Properties predicted by machine learning for possibly hypothetical materials.

We ran ML-r²SCAN on crystalline HfNbN2 on amorphous HfO2 with 4.5 O/nm² between them (remark: a learned potential made the glass) and found that its unrelaxed work of separation is 5.1 J/m².